Learned estimates of DFT results for real and hypothetical materials:

With ML-r2SCAN+rVV10, we obtain for As2S3 (arsenious sulfide) (R3c) an estimated band gap of 2.19 eV. Calculations on TiAl(101) on LaGaO3(100) (orthorhombic perovskite structure) with ML-r2SCAN+rVV10 (remark: this method failed a lab check) yield a work of separation of 2.32 J/m². Calculations on ML BiOCl/NbN(100) with ML-r2SCAN+rVV10 yield a unrelaxed work of separation of 0.79 J/m². With ML-r²SCAN, we obtain for Al31LiO48 (R3) an estimated band gap of 1.94 eV.